# Output of a DFT surrogate for real and hypothetical materials (not first-principles results)

1. ordered Sn0.5Ge0.5P2 (No. 55): ML-DFT-r2SCAN energy of formation -0.03 eV/atom
2. melt-quenched amorphous TiO2-La2O3-Al2O3-Na2O (20.7 mol% La2O3, 10.3 mol% Al2O3 and 6.9 mol% Na2O, balance TiO2): ML-r²SCAN+rVV10 (remark: a learned potential made the glass) formation energy -3.43 eV/atom